Estimates, from a fitted model

For each compound: ML-estimated shear modulus [gigapascals]; ML-estimated atomic volume [Å³]; ML-estimated total thermal conductivity [W m⁻¹ K⁻¹]; ML-estimated enthalpy of formation [eV per atom]
Cr1 Ta1 Tl1 | 55, 17.50, 5.6, 0.16
Cr2 Nb1 O8 P1 | 79, 11.35, 4.07, -2.56
Rb0.03Cs0.97F | 9.9, 27.2, 0.77, -2.87
Ba1 Cu1 Sb1 | 31.4, 28.8, 2.58, -0.75
BeSi0.02O0.98 | 147, 7.20, 138, -3.14
Ba4P6N12S | 55, 15.04, 4.82, -1.20
B4 Mn1 V1 | 188, 7.83, 36.1, -0.56
S0.9Se0.1 | 6.5, 25.6, 1.69, -0.02